Output of a DFT surrogate for real and hypothetical materials.

With ML-r2SCAN+rVV10, we obtain for trigonal Sn₅Te₆Cl₈ (space group #147) a predicted VBM–CBM gap of 0.7 eV.

With ML-r2SCAN+rVV10, we obtain for the neutral Rb vacancy in monoclinic RbAcTiSe₄ (space group #11) (Rb-rich) a formation enthalpy of 4.1 eV.

With ML-r2SCAN, we obtain for tetragonal Th₂Pd₂Ni (space group #127) (remark: without LO-TO splitting) an ω_max(Γ) of 161 cm^-1.

With ML-r2SCAN+rVV10, we obtain for a film of RbMnF₃(100) [Pm-3m] on Y₃Al₅O₁₂(100) [Ia-3d], coincidence cell 3 (remark: this method failed a lab check) a work of separation of 1.6 J/m².

Calculations on rhombohedral DyNiBi (space group #166) with ML-r2SCAN (remark: 4f levels left out) yield a predicted VBM–CBM gap of 0.0 eV.

With ML-HSE06+SOC, we obtain for AlAs0.625Sb0.375/In0.8125Ga0.1875As0.375P0.625 on Ge(110) (remark: this method failed a lab check) a VBO (first layer − the second layer) of 0.2 eV.

Calculations on Ca(111) on top of MgF₂(110) with ML-r2SCAN+rVV10 with HSE06 band edges yield a barrier height Φ_Bn of 1.6 eV.

With ML-HSE06, we obtain for monoclinic LiLa₂RuO₆ (space group #14) a predicted VBM–CBM gap of 2.6 eV.

Calculations on the KTa₀.₅Nb₀.₅O₃/KNbO₃ heterojunction, strained to GdScO₃ (001) with an ML model of a dielectric-dependent hybrid+SOC (remark: this method failed a lab check) yield a CBO (second layer − the first layer) of -0.3 eV.

Calculations on monoclinic Sr₂MnFe₂Ge₂O₁₀ (space group #12) with ML-r2SCAN+U and HSE06 yield a static dielectric constant κ of 13.

With ML-HSE06+D3, we obtain for orthorhombic Na₃BiSe₃ (space group #62) a predicted VBM–CBM gap of 2.5 eV.

Calculations on a Co₃Ta gate on amorphous SiO₂ with ML-r2SCAN (remark: a learned potential made the glass) yield an unrelaxed W_sep of 1.4 J/m².